Machine-learning estimates, not calculations

diamond-cubic Ge [Fd-3m], K on Ge's site next to interstitial O by ML-HSE06 hybrid DFT (remark: shallow levels aren't counted) -> transition level above valence band (0/-1) 0.34 eV